Estimated by a model fitted to DFT

When the Ca-on-Zr substitution directly beside one Zr atom in an interstitial position in zircon, ZrSiO4 is calculated with ML-estimated HSE06, the binding energy (positive if they attract) (Ca_Zr(-2) + Zr_i(0) → Ca_Zr–Zr_i(-2)) is 0.73 eV. We ran ML-predicted HSE06 on Mg on Si's site next to Sb on Si's site in alpha-quartz SiO2 (P3221) and found that its binding energy evaluated at mid-gap is 2.34 eV. We ran ML-estimated HSE06 on the 1NN complex of the Sb_Mo substitutional defect with Sr on the Mo sublattice in 2H-MoS2 (P63/mmc) and found that its neutral complex dissociation energy is 0.58 eV. When an extra, interstitial K atom beside interstitial H in 4H-SiC is calculated with ML-estimated HSE06, the binding energy (positive if they attract) (Fermi level at the valence band's top) is 0.02 eV. When an extra F atom between lattice sites next to an extra K atom between lattice sites in diamond is calculated with ML-predicted HSE06, the binding energy associated with F_i(-1) + K_i(+1) → F_i–K_i(0) is 1.59 eV. When interstitial Li and one Sc atom in place of a host Zn atom side by side in wurtzite ZnO is calculated with estimated HSE06, the Fermi-level-dependent binding energy at the valence band's top is -0.5 eV. We ran ML-estimated HSE06 on an empty O lattice site adjacent to Na on the Zr sublattice in monoclinic ZrO2 (P21/c) and found that its binding energy of the complex formed via Na_Zr(-3) + v_O(+1) → Na_Zr–v_O(-2) is 1.26 eV. We ran estimated HSE06 on a nearest-neighbor pair of Si at an O site and a Si_Hf substitution in polar orthorhombic HfO2 and found that its binding energy (positive if they attract) (Si_Hf(0) + Si_O(+4) → Si_Hf–Si_O(+4)) is 3.25 eV. We ran surrogate HSE06 on a single As vacancy and a single As atom replacing Ga on neighbouring sites in zinc-blende GaAs (F-43m) and found that its binding energy (positive if they attract) (As_Ga(0) + v_As(-1) → As_Ga–v_As(-1)) is 1.39 eV. We ran ML-HSE06 on C at a site normally held by Ga with Ca substituting for Ga as its nearest neighbour in β-Ga2O3 (C2/m) and found that its binding energy (positive if they attract) (between neutral defects) is 4.43 eV. When the nearest-neighbour pair of a single Cu interstitial and As on the Ge sublattice in zinc-blende SiGe (F-43m) (an ordered alloy) is calculated with ML-predicted HSE06, the binding energy (positive if they attract) (As_Ge(+1) + Cu_i(+1) → As_Ge–Cu_i(+2)) is -0.27 eV. When a nearest-neighbor pair of a missing nitrogen atom and a Sc_B substitution in c-BN is calculated with ML-estimated HSE06, the binding energy (positive if they attract) (Sc_B(0) + v_N(+1) → Sc_B–v_N(+1)) is 2 eV. When substitutional Sn on the La sublattice next to a H atom at an interstitial site in hexagonal La2O3 (P-3m1) is calculated with surrogate HSE06, the binding energy, neutral complex from neutral partners is 3.42 eV. When Te on Ge's site next to interstitial Cl in diamond-cubic Ge (Fd-3m) is calculated with surrogate HSE06, the binding energy for Te_Ge(+2) + Cl_i(0) → Te_Ge–Cl_i(+2) is 0.08 eV. When a complex of lithium replacing an aluminum atom and a sodium atom at an interstitial site in sapphire (Al2O3) is calculated with surrogate HSE06, the binding energy (positive if they attract) (Li_Al(0) + Na_i(+1) → Li_Al–Na_i(+1)) is 0.8 eV. We ran ML-predicted HSE06 on the nearest-neighbour pair of one Fe atom in an interstitial position and a single F atom replacing N in wurtzite GaN (P63mc) and found that its energy released by the reaction F_N(0) + Fe_i(0) → F_N–Fe_i(0) is 0.89 eV. When a single Fe interstitial adjacent to the Ca_Ga substitutional defect in InGaZnO4 (P2/m) (an ordered alloy) is calculated with surrogate HSE06, the binding energy, neutral complex from neutral partners is 2.96 eV. We ran ML-HSE06 on a single As atom replacing In in the first coordination shell of K substituting for In in ZB InP and found that its binding energy, neutral complex from neutral partners is 2.17 eV. When the nearest-neighbour configuration of a single Cu atom replacing Ti and one Ca atom in place of a host Ti atom in rutile TiO2 is calculated with ML-predicted HSE06, the complex binding energy for total charge -1 is 0.74 eV. When the first-neighbour pair formed by Mn at an interstitial site and Sb at a site normally held by Ge in rutile GeO2 is calculated with ML-HSE06, the binding energy of the pair in charge state +3 is -0.83 eV. When a nearest-neighbor pair of Mn substituting for Sr and a Mg_Sr substitution in antiferrodistortive SrTiO3 is calculated with surrogate HSE06, the energy lowering upon pairing, Mg_Sr(0) + Mn_Sr(+2) → Mg_Sr–Mn_Sr(+2) is 0.05 eV. We ran ML-predicted HSE06 on Al substituting for Zn next to a single Fe atom replacing Zn in cubic ZnSe and found that its binding energy of the neutral pair is 0.12 eV. We ran surrogate HSE06 on Ag on Sn's site next to Ta on Sn's site in rutile SnO2 and found that its stabilization energy of the pair in Ag_Sn(-2) + Ta_Sn(+1) → Ag_Sn–Ta_Sn(-1) is 1.46 eV. We ran estimated HSE06 on interstitial H in the first coordination shell of one W atom in place of a host Ga atom in cubic GaP and found that its neutral-state association energy is 1.75 eV. We ran estimated HSE06 on a Co atom at an interstitial site beside P on the Si site in silicon and found that its E_B (neutral) is 0.24 eV. We ran estimated HSE06 on a complex of Sn substituting for Si and an O vacancy in zircon-type HfSiO4 and found that its binding energy (positive if they attract) (Sn_Si(0) + v_O(+2) → Sn_Si–v_O(+2)) is 0.97 eV. We ran estimated HSE06 on the nearest-neighbour pair of an extra Li atom between lattice sites and a single C atom replacing Hf in Hf0.5Zr0.5O2 in hafnia's polar orthorhombic form, with Hf and Zr in alternate (001) planes and found that its Fermi-level-dependent binding energy at the host's own trapped hole's level is 0.7 eV.